1. PbHfO3/PbHf0.5Ti0.5O3 on PbZrO3(001): an ML model of a dielectric-dependent hybrid with spin–orbit coupling (remark: this method failed a lab check) valence-band edge of the first layer above that of the second layer -0.02 eV